Estimated by a model fitted to DFT

Within estimated r2SCAN+rVV10, Bi₂Se₃(0001) [R-3m] covered by BaMg₂P₂(0001) [P-3m1] is found to have an interfacial work of separation of 0.63 J/m2.

Within estimated r2SCAN+rVV10, R-3m RbErO2(10-14) on P21/m PbTi3O7(001) is found to have an interfacial work of separation of 1.59 J/m2.